Learned estimates of DFT results for materials that may not exist (not first-principles results).

When crystalline MgSb in contact with amorphous HfSiO$_4$ is calculated with ML-r2SCAN meta-GGA (remark: a learned potential made the glass), the work of separation with slabs frozen at the interface geometry is 1.38 J m-2. When crystalline Ti in contact with amorphous HfSiO$_4$, with 2 O/nm² at the interface is calculated with ML-r2SCAN meta-GGA (remark: a learned potential made the glass), the work of separation with slabs frozen at the interface geometry is 3.20 J m-2.